Ti4Ca4GeSi3O20 [P1, No. 1] / ML-r²SCAN, quasi-harmonic to first order / mean linear thermal expansion at 300 K by r2SCAN: 7.4 10⁻⁶/K
wolfram (W) [Im-3m, No. 229], dilute limit of Mn doping / ML-r2SCAN / heat of solution from its element: 0.63 eV
Sn(100)/SnO2(101) interface / ML-r²SCAN+rVV10 (remark: this method failed a lab check) / work of separation: 1.25 J/m²
Rb8MnP2S12 [P2/m] / ML-r²SCAN+rVV10 (remark: without LO-TO splitting) / highest zone-center phonon frequency: 578 cm⁻¹
Zr7Sr8GeO24(100) surface [I4/m, No. 87] / ML-r2SCAN / surface energy: 1.31 J/m²
fcc zinc metal, dilute limit of Sc doping / ML-r2SCAN / heat of solution from its element: -1.04 eV
AlCuGe2Te4 [I-4, No. 82] / ML-r²SCAN and r²SCAN+rVV10 / electronic permittivity: 14.6
crystalline Nb3ZrN4 on amorphous ZrO2 / ML-r2SCAN (remark: a learned potential made the glass) / unrelaxed work of separation: 2.32 J/m²